Machine-learning estimates, not calculations

ML-predicted HSE06 gives the C-Li pair (C_O–Li_i) in alpha-alumina a binding energy (positive if they attract) (C_O(+2) + Li_i(+1) → C_O–Li_i(+3)) of -0.3 eV.
surrogate HSE06 gives the vacancy-Cu pair (v_In–Cu_i) in InP (indium phosphide) a binding energy (positive if they attract) (between neutral defects) of 1.87 eV.